Estimates from a network trained on simulations for real and hypothetical materials (not calculations).

Calculations on Ni3Pd2V4 in C2/m with ML-r²SCAN yield a highest plasma frequency of 2.75 eV.
With ML-r²SCAN, we obtain for Al2PtRh4Mn in P4/mmm a highest plasma frequency of 4.00 eV.
With ML-r²SCAN, we obtain for SnIn2Y in P4/mmm a highest plasma frequency of 6.82 eV.
With ML-r²SCAN, we obtain for BiCsH2 in P4/nmm a highest plasma frequency of 4.44 eV.
Calculations on Ge5Nb2W in Pbam with ML-r²SCAN yield a highest plasma frequency of 3.41 eV.
With ML-r²SCAN, we obtain for Ga4Ir3 in C2/m a highest plasma frequency of 5.30 eV.
With ML-r2SCAN+rVV10, we obtain for MgBi2Pd in Pmm2 a highest plasma frequency of 6.02 eV.
Calculations on Y3RhZn2 in Cmmm with ML-r²SCAN yield a highest plasma frequency of 4.24 eV.
Calculations on AuCu4Pt in Pmmm with ML-r²SCAN yield a highest plasma frequency of 7.00 eV.
Calculations on AlSr2Ge2C in Fmmm with ML-r²SCAN yield a highest plasma frequency of 4.45 eV.
Calculations on ordered Sr2.5Ca3.5ScSn2Ge4 in P2/m with ML-r²SCAN yield a highest plasma frequency of 2.67 eV.
Calculations on Gd3Si3Ge3Pd14 in Pbam with ML-r²SCAN yield a highest plasma frequency of 3.30 eV.
Calculations on SrGeN in P4/nmm with ML-r²SCAN yield a highest plasma frequency of 6.08 eV.
With ML-r²SCAN, we obtain for Ga2Ag4Ca in Cmmm a highest plasma frequency of 6.48 eV.
Calculations on Al3TaHf2 in R-3m with ML-r²SCAN yield a highest plasma frequency of 3.58 eV.
Calculations on Pd5Co2As2 in P4/mmm with ML-r²SCAN yield a highest plasma frequency of 3.43 eV.
With ML-r2SCAN+rVV10, we obtain for Zn2BiF8 in C2/m a highest plasma frequency of 2.28 eV.
Calculations on Zn4InPd3La2 in P-4m2 with ML-r²SCAN yield a highest plasma frequency of 4.92 eV.
With ML-r²SCAN, we obtain for SnIn2Hf5 in I4/mmm a highest plasma frequency of 3.76 eV.
With ML-r²SCAN, we obtain for Hf4Mn2V5 in I-4m2 a highest plasma frequency of 2.43 eV.
With ML-r²SCAN, we obtain for AlLa5Ge2 in I4/mcm a highest plasma frequency of 1.88 eV.
With ML-r²SCAN, we obtain for AgZnY5 in P4/mmm a highest plasma frequency of 2.46 eV.
With ML-r²SCAN, we obtain for Pd4Mo3Ti2 in C2/m a highest plasma frequency of 3.95 eV.
Calculations on In2Ge2Ir9Pt3 in C2 with ML-r²SCAN yield a highest plasma frequency of 3.30 eV.